Surrogate-model predictions

Within ML-estimated r2SCAN+rVV10, the interface between Sr(001) and Mo2N(101) (remark: this method has passed no lab check, and failed one on pairs that react) is found to have an interface separation energy of 2.4 J/m².

Within ML-estimated r2SCAN+rVV10, hexagonal MoC(10-10) grown on cubic LaCd(111) is found to have a work of separation per unit area of 3 J/m².

antiperovskite Ti3InN(100) grown on orthorhombic Cu3Sn(021) was studied in ML-estimated r2SCAN+rVV10, where its work of separation per unit area equals 2.5 J/m².

antifluorite Ir2P(100) grown on tetragonal Cr5B3(001) was studied in ML-estimated r2SCAN+rVV10, where its work of separation per unit area equals 6.8 J/m².

Within ML-estimated r2SCAN+rVV10, cubic TaC(100) grown on cubic LaAlO3(110) (remark: this method failed a lab check: work of separation) is found to have a work of separation per unit area of 1.5 J/m².

Pm-3m Ti3InN(111) on P63/mmc V2GaC(0001) was studied in ML-estimated r2SCAN+rVV10, where its work of separation per unit area equals 5.1 J/m².

Within ML-estimated r2SCAN+rVV10, hexagonal NbN(10-12) grown on cubic K2PdCl6(100) (remark: this method failed a lab check: work of separation) is found to have a work of separation per unit area of 2.3 J/m².

Pt3Sn(111) on LiTaO3(10−10) (lithium niobate structure) was studied in ML-estimated r2SCAN+rVV10 (remark: this method failed a lab check: a work of adhesion's change between two substrates), where its interface separation energy equals 1 J/m².

Within ML-estimated r2SCAN+rVV10, Fd-3m YIr2(110) on R-3 MgTiO3(01-12) (remark: this method failed a lab check: work of separation) is found to have a work of separation per unit area of 1.8 J/m².

Within ML-estimated r2SCAN+rVV10, cubic Cs2GeF6(111) grown on cubic C(110) is found to have a work of separation per unit area of 0.3 J/m².

Within ML-estimated r2SCAN+rVV10, fcc Co(111) grown on tetragonal Nb3Si2(111) is found to have a work of separation per unit area of 3.9 J/m².

Within ML-estimated r2SCAN+rVV10, the interface between AgMg(110) and CaF2(111) (remark: this method failed a lab check: a work of adhesion's change between two substrates) is found to have an interface separation energy of 0.6 J/m².